These calculated values have been blurred a little, so none is exact.

For He migration by the interstitial mechanism in MoS2 (P63/mmc, bulk 2H, charge 0), the energy barrier for migration within the (0 0 1) plane at the approximate DFT-r2SCAN level of theory is 1.1 eV.
Evaluating the pairing energy (neutral pair from neutral constituents, positive means attraction) for nitrogen replacing phosphorus next to sulfur replacing phosphorus in zincblende indium phosphide (F-43m) with approximate DFT-HSE06 gives 0.0 eV.
Density functional theory with approximate DFT-r2SCAN puts the migration energy (E_m) for three-dimensional transport for interstitial beryllium diffusion in rocksalt magnesium oxide (q = +2) at 2.43 eV.
Question: For Ti3Ga on AlN(000-1) (remark: this method failed its lab check), what is the hole injection barrier in approximate r2SCAN with HSE06 band edges? Answer: 5.26 eV.
The work per unit area to separate the interface into two free surfaces for a ZrRu(110) [Pm-3m]/LaCuO2(01-12) [R-3m] junction (remark: this method failed a lab check: work of separation), according to approximate r2SCAN+rVV10, is 1.67 J/m².
Checked the approximate DFT-r2SCAN energy barrier for migration within the (0 0 1) plane for aluminum-vacancy-assisted migration of aluminum-site germanium in corundum alumina (q = -2) and got 2.09 eV.
Estimated electron SBH shift for a-Ti0.50Si0.50/Si (contact sample 14, dopant: As_Si, plane 4, site 4, NN: 4 Si) (approximate HSE06 (VASP, unrelaxed)): -0.7 eV.
For a system consisting of Mg migration by the vacancy mechanism in Nb (Im-3m, bcc, on Nb's site, paired with a vacancy of Nb), the approximate DFT-r2SCAN binding energy of the solute-vacancy pair (positive when bound) is 0.36 eV.
In the case of O on N's site next to Zn on Al's site in wurtzite AlN (P63mc) (remark: at or just beyond a band edge in HSE06), the (2-/0) CTL above the VBM from approximate DFT-r2SCAN is 5.34 eV.
Checked the approximate DFT-r2SCAN migration barrier height along [0 0 1] for interstitial palladium diffusion in orthorhombic disilicon dinitride oxide (q = 0) and got 0.0 eV.
According to approximate DFT-r2SCAN, the maximum saddle-point energy of jumps in which the solute moves for Y migration by the vacancy mechanism in TiO2 (I41/amd, anatase, on Ti's site, paired with a vacancy of Ti, charge -5) (remark: The guest and the vacancy have formal charges of one sign, so they may repel, and be kept together only by the definition) equals about 1.69 eV.
